Output of a DFT surrogate for known or invented materials (not simulated directly):

- R3m InSe(0001)/P6<sub>3</sub>mc MgTe(10-10) stack: ML-r2SCAN+rVV10 with HSE06 band edges valence-band offset (InSe minus MgTe) 0.1 eV
- I4/mmm Sr<sub>4</sub>P<sub>2</sub>O(001)/Pnma Sr<sub>2</sub>Sn(001) stack, fit 2: ML-r2SCAN+rVV10 with HSE06 band edges valence-band offset (Sr<sub>4</sub>P<sub>2</sub>O minus Sr<sub>2</sub>Sn) -1.5 eV
- P6<sub>3</sub>mc ZnS(10-10)/P6<sub>3</sub>/mmc WSe<sub>2</sub>(0001) stack: ML-r2SCAN+rVV10 with HSE06 band edges valence-band offset (ZnS minus WSe<sub>2</sub>) -1.4 eV
- P-3m1 MgCl<sub>2</sub>(0001)/Pnma AgSbS<sub>2</sub>(001) stack, fit 2: ML-r2SCAN+rVV10 with HSE06 band edges valence-band offset (MgCl<sub>2</sub> minus AgSbS<sub>2</sub>) -3.1 eV